Within ML-r2SCAN, Ba2Y(BO3)2Br (space group #11) is found to have a Poisson ratio of 0.308.